Surrogate-model predictions

surrogate r2SCAN+rVV10 gives P6/mmm AlB2(10-11) on Pm-3m CsPbF3(110) (remark: this method failed a lab check: work of separation) a work of separation of 0.78 J/m².
surrogate r2SCAN+rVV10 gives TbN (100) grown on AgBr (100) a work of separation of 0.89 J/m².
surrogate r2SCAN+rVV10 gives Sn (100) in contact with orthorhombic perovskite-structured LaInO3 (001) (remark: this method failed a lab check: a work of adhesion's change between two substrates) a work of separation of 0.9 J/m².
surrogate r2SCAN+rVV10 predicts that P4/mmm FePd(101) on I4/mcm V5Si3(110) has a work of separation of 4.07 J/m².
surrogate r2SCAN+rVV10 predicts that Fm-3m VH2(110) on Fm-3m BaTe(100) (remark: this method failed a lab check: work of separation) has a work of separation of 0.76 J/m².
surrogate r2SCAN+rVV10 gives Pm-3m FeRh(110) on Cc Cu2SiS3(010) (remark: this method failed a lab check: work of separation) a work of separation of 2.07 J/m².
surrogate r2SCAN+rVV10 gives RuAl (110) in contact with Co2Si-structured Ni2Si (210) (remark: this method has passed no lab check, and failed one on pairs that react) a work of separation of 4.13 J/m².
surrogate r2SCAN+rVV10 predicts that CoGe2 (201) grown on NbIr (100) has a work of separation of 4.04 J/m².
surrogate r2SCAN+rVV10 predicts that Ni(111) on BaO(110) (rock salt structure) (remark: this method failed a lab check: a work of adhesion's change between two substrates) has a work of separation of 1.28 J/m².
surrogate r2SCAN+rVV10 gives Pnnm PtO2(010) on P2/c MgWO4(010) a work of separation of 0.71 J/m².
surrogate r2SCAN+rVV10 predicts that Fm-3m ThN(111) on R-3m AgInO2(01-12) (remark: this method failed a lab check: work of separation) has a work of separation of 4.55 J/m².
surrogate r2SCAN+rVV10 gives ScSb (100) grown on Nb2AlC (0001) a work of separation of 2.9 J/m².
surrogate r2SCAN+rVV10 predicts that Hf5Ge3 (10-11) grown on Ta2Ni (101) has a work of separation of 4.09 J/m².
surrogate r2SCAN+rVV10 gives Ta2O5 (100) grown on ZrSe2 (0001) a work of separation of 0.28 J/m².
surrogate r2SCAN+rVV10 gives HfN (100) grown on PtS (001) (remark: this method failed a lab check: work of separation) a work of separation of 2.14 J/m².
surrogate r2SCAN+rVV10 gives TbAs (100) grown on BaSiO3 (001) (remark: this method failed a lab check: work of separation) a work of separation of 0.61 J/m².
surrogate r2SCAN+rVV10 gives BaSnO3 (110) grown on CdGeAs2 (110) a work of separation of 1.28 J/m².
surrogate r2SCAN+rVV10 gives Im-3m Li(110) on R-3m CaGa2As2(11-20) (remark: this method failed a lab check: work of separation) a work of separation of 1.62 J/m².
surrogate r2SCAN+rVV10 gives P63/mmc Mg(10-10) on Pm-3m RbCaF3(100) (remark: this method failed a lab check: work of separation) a work of separation of 0.59 J/m².
surrogate r2SCAN+rVV10 predicts that CuPd (110) in contact with Sn-terminated orthorhombic perovskite-structured CaSnO3 (010) (remark: this method failed a lab check: a work of adhesion's change between two substrates) has a work of separation of 1.74 J/m².
surrogate r2SCAN+rVV10 predicts that BaAg2 (121) grown on Rb2PtS2 (011) (remark: this method failed a lab check: work of separation) has a work of separation of 0.5 J/m².
surrogate r2SCAN+rVV10 gives rhombohedral InSe (0001) grown on BaMg2Sb2 (0001) a work of separation of 0.3 J/m².
surrogate r2SCAN+rVV10 predicts that ZrSiSe (001) grown on MoN (10-10) has a work of separation of 0.71 J/m².
surrogate r2SCAN+rVV10 predicts that Hf2Ge (211) grown on MnPt (001) has a work of separation of 3.61 J/m².